Machine-learning estimates, not calculations

GaP [F-43m], Si migration by the vacancy mechanism, zinc-blende, on Ga's site, paired with a vacancy of Ga, charge -2 by ML-r2SCAN → migration barrier 2.62 eV
alpha-Al2O3 [R-3c], Be on Al's site next to La on Al's site by ML-HSE06 → pairing energy ((Be_Al–La_Al)[-] from Be_Al[-] + La_Al[0], isolated defects minus complex) 0.38 eV